According to ML-DFT (PBEsol), Nb4AgTe2S6 (#156) has an estimated band gap of 0.00 eV.
At the ML-r2SCAN+rVV10 level, a-Al0.53Si0.4La0.07O1.7 (remark: a learned potential made the glass) shows a density (d) of 3.03 g/cc.